These calculated values have been blurred a little, so none is exact

Formula; Space group; Case; Method; Result
monoclinic HfO2; P21/c; Nb on Hf's site next to interstitial H; approximate HSE06 hybrid DFT; binding energy (positive if they attract) (between neutral defects) 2.26 eV
monoclinic zirconia; -; Ga_Zr-Ge_Zr; approximate HSE06 hybrid DFT; binding energy (positive if they attract) (Ga_Zr(-1) + Ge_Zr(0) → Ga_Zr–Ge_Zr(-1)) 0.53 eV